Estimates, from a fitted model

# ML-estimated a-axis lattice constant [angstroms]; ML-estimated Debye temperature Θ_D [K]
Na24C136 (Fd-3m, No. 227): 6.4 608
CuSiNi2 (Fm-3m, No. 225): 5.49 382
Na3Ca3BAs4 (P63mc): 9.2 276
MoBeO4 (I-4, No. 82): 5.66 362
AgBAs (F-43m, No. 216): 5.29 301
Fe0.99Mn0.01Co3Si4 (R3, No. 146): 5.73 615
Ni2ORh (P4/mmm, No. 123): 3.11 358
PdGaSb6 (Im-3, No. 204): 8.0 226